ordered Rb0.5K1.5NaBi [#14]
functional: ML-hybrid DFT (HSE06)
estimated band gap: 0.5 eV

ZrZnP3O10 [#2]
functional: ML-r²SCAN+U+rVV10
bulk modulus B: 56 GPa

amorphous tin-oxygen-hydrogen (61 at.% Sn, 4 at.% O and 35 at.% H, density 2.001 g/cm³)
functional: ML-r²SCAN+rVV10
remark: a learned potential made the glass
elastic modulus (E): 49 GPa

Ti5IrSb3 [#193], (0001) surface plane
functional: ML-DFT (r2SCAN)
specific surface energy: 1.2 J m-2

ordered ZnSn0.5Si0.5N2 [#4], (102) surface plane
functional: ML-DFT (r2SCAN)
ionization potential (IP): 5.2 eV

TiPd5Be4 [#123]
functional: ML-DFT (r2SCAN)
bulk modulus B: 181 GPa

In0.125Al0.5625Ga0.3125As/InP heterojunction, coherently strained to (001)-oriented InP
functional: ML-HSE06+SOC
remark: this method failed a lab check
conduction band lineup (InP measured from In0.125Al0.5625Ga0.3125As): -0.4 eV

CdMnBi [F-43m]
functional: ML-DFT (r2SCAN)
remark: without LO-TO splitting
maximum zone-center phonon frequency (no LO-TO splitting): 149 cm^-1

SrNi3Au2 [#191]
functional: ML-DFT (r2SCAN)
bulk modulus B: 116 GPa

NaTa0.25Sb0.75O3/KTaO3 heterojunction, coherently strained to (001)-oriented K0.5Na0.5TaO3
functional: an ML model of a dielectric-dependent hybrid+SOC
remark: this method failed a lab check
conduction band lineup (KTaO3 measured from NaTa0.25Sb0.75O3): 0.2 eV

InGaO3 [P63/mmc], neutral O vacancy, O-rich
functional: ML-DFT (r2SCAN)
formation energy: 4.6 eV

tetragonal CoSn2(101) on top of orthorhombic Ag2GeO3(001)
functional: ML-r²SCAN+rVV10
remark: this method failed a lab check
work of separation: 1.7 J m-2